Machine-learning estimates for known or invented materials.

| formula | space group | theory | adsorption energy E_ads of CO calculated with the HSE06 hybrid functional [eV] |
|---|---|---|---|
| cubic Be3Si (110) surface | Fm-3m | an ML model of the study of adsorption in HSE06 (starting from r²SCAN+rVV10's structures) | -1.00 |